{"compound": "Al2HfPtLa", "space_group": "#107", "method": "ML-DFT (r2SCAN)", "predicted band gap [eV]": 0.0}